ML-estimated Young's modulus (ordered Sn0.25Si0.75Se): 33.1 GPa